Compound  Symmetry  Method  Birefringence at long wavelengths
monoclinic LiAlAs2O7  C2, #5  ML-r²SCAN shifted to the HSE06 gap  0.031